Estimates, from a fitted model

# ML-estimated total thermal conductivity [W/mK]; ML-estimated formation enthalpy per atom [eV atom⁻¹]
WSe8 is 1.5 -0.17
Ba2GaNbO6 is 3.6 -3.0
GeMoTe3 is 1.9 -0.25
Ca4Cd5Si3Sb4P6 is 1.7 -0.56
Ti0.3Zr0.7C0.91 is 30 -1.0
CaMg1.8Zn0.2P2 is 4.0 -1.1
lithium chlorate is 1.7 -0.78
Rb3Cr2F6Cl3 is 1.3 -2.7
Cd0.18Sr0.82F2 is 2.2 -3.9
Mg4Os4Sb is 9 -0.10
LuFeGe2O7 is 4.4 -2.4
LaBiSb4Te9 is 0.79 -0.37
Sr2Er4Bi2TeSe10 is 0.64 -1.6
Sc0.58Al0.42N is 9 -1.9
YMg2Sb2 is 3.8 -0.79
NaPmO4 is 2.1 -2.2